Neural-network predictions for possibly hypothetical materials:

## orthorhombic YGe (001)/tetragonal SrCu2O2 (100) interface
ML-r2SCAN+rVV10 with HSE06 band edges results
remark: this method failed a lab check
Schottky barrier height for electrons: 0.9 eV

## AlF3 (11−20)/Y (0001) interface
ML-r2SCAN+rVV10 with HSE06 band edges results
Schottky barrier height for electrons: 2.6 eV

## Ta-terminated tungsten carbide-type TaN (10−12)/La (111) interface
ML-r2SCAN+rVV10 results
remark: this method failed a lab check
W_sep: 3.0 J m⁻²

## AlHf6Mg2 in P-62m, No. 189, (10-10) surface plane
ML-DFT-r2SCAN results
E_vac − E_F: 3.8 eV

## Ga2K2Te3 in R32, No. 155, (0001) surface plane
ML-r2SCAN+D4 results
surface energy per unit area: 0.3 J m⁻²

## amorphous Ti0.71La0.29O1.855
ML-r2SCAN+rVV10 results
remark: a learned potential made the glass
E: 106 GPa

## amorphous In55Ga24Zn21 oxide
ML-r2SCAN+rVV10 results
remark: a learned potential made the glass
E: 106 GPa

## copper magnesium tin selenide (Cu2MgSnSe4) in I-4, No. 82, H interstitial (H_i), at the allowed chemical potentials that minimize its formation energy
ML-r2SCAN with HSE06 band edges results
remark: further charges may be stable
formation energy (E_F = E_g/2): 1.4 eV